ML estimates (not simulated directly):

[ML-r2SCAN+U] Ba2CdZnFe2F14 (space group #24): valence-band separation E_v1 − E_v2 within the VBM spin channel = 0.004 eV
[ML-r2SCAN+U] Ba2FeAsO6 (space group #12): valence-band separation E_v1 − E_v2 within the VBM spin channel = 0.072 eV
[ML-r2SCAN+rVV10] Rb2LiEuCl6 (space group #225): valence-band separation E_v1 − E_v2 within the VBM spin channel = 0.012 eV
[ML-r2SCAN+U+rVV10] Cs2PuI6 (space group #225): valence-band separation E_v1 − E_v2 within the VBM spin channel = 0.000 eV
[ML-r²SCAN] CaMnSbF (space group #129): valence-band separation E_v1 − E_v2 within the VBM spin channel = 0.011 eV
[ML-r2SCAN+rVV10] LiCrAs2Se6 (space group #5): valence-band separation E_v1 − E_v2 within the VBM spin channel = 0.092 eV
[ML-r²SCAN] CsLi6Mg3Ir2O12 (space group P-62c): valence-band separation E_v1 − E_v2 within the VBM spin channel = 0.012 eV
[ML-r²SCAN] Ba2La4Fe2SiPb4S15 (space group #140): valence-band separation E_v1 − E_v2 within the VBM spin channel = 0.004 eV
[ML-r²SCAN] Co3Ga7Ge4O22 (space group #38): valence-band separation E_v1 − E_v2 within the VBM spin channel = 0.013 eV
[ML-r²SCAN] BaMo2NiF8 (space group #2): valence-band separation E_v1 − E_v2 within the VBM spin channel = 0.089 eV
[ML-r2SCAN+U] In3V2F9 (space group #167): valence-band separation E_v1 − E_v2 within the VBM spin channel = 0.002 eV
[ML-r2SCAN+U] SrCoPaO5 (space group #15): valence-band separation E_v1 − E_v2 within the VBM spin channel = 0.038 eV
[ML-r2SCAN+U] Yb4Mo4Br3ClO16 (space group #2): valence-band separation E_v1 − E_v2 within the VBM spin channel = 0.010 eV
[ML-r2SCAN+U+rVV10] ScCrS2Cl2 (space group #25): valence-band separation E_v1 − E_v2 within the VBM spin channel = 0.198 eV
[ML-r²SCAN] CdMnZrS4 (space group #74): valence-band separation E_v1 − E_v2 within the VBM spin channel = 0.030 eV
[ML-r2SCAN+U] Ni30MnCrO32 (space group #47): valence-band separation E_v1 − E_v2 within the VBM spin channel = 0.160 eV
[ML-r²SCAN] EuSc3(BS3)4 (space group #15): valence-band separation E_v1 − E_v2 within the VBM spin channel = 0.011 eV
[ML-r2SCAN+U] In2CsMo3F12 (space group R-3m): valence-band separation E_v1 − E_v2 within the VBM spin channel = 0.215 eV
[ML-r²SCAN] KCu(NO3)F2 (space group #57): valence-band separation E_v1 − E_v2 within the VBM spin channel = 0.004 eV
[ML-r²SCAN] FeP2S4 (space group Pnma): valence-band separation E_v1 − E_v2 within the VBM spin channel = 0.004 eV
[ML-r²SCAN] CrAgBi4Te8 (space group #5): valence-band separation E_v1 − E_v2 within the VBM spin channel = 0.080 eV
[ML-r2SCAN+U+rVV10] Cs2LiFeCl6 (space group #225): valence-band separation E_v1 − E_v2 within the VBM spin channel = 0.011 eV
[ML-r²SCAN] SrAgFeF6 (space group #15): valence-band separation E_v1 − E_v2 within the VBM spin channel = 0.001 eV